Surrogate-model predictions

* cubic Cu(110) with an orthorhombic VB(010) overlayer: ML-estimated r²SCAN+rVV10 work of separation 4 J/m²
* tetragonal Hf2Ge(112) with a hexagonal Be(10-11) overlayer: ML-estimated r²SCAN+rVV10 work of separation 2.9 J/m²
* tetragonal Cu2ZnSnSe4(001) with a tetragonal BaSrTi2O6(110) [perovskite (100)] overlayer: ML-estimated r²SCAN+rVV10 work of separation 1.1 J/m²
* hexagonal LaCu2(10-11) with a hexagonal HfB2(11-20) overlayer: ML-estimated r²SCAN+rVV10 work of separation 3.3 J/m²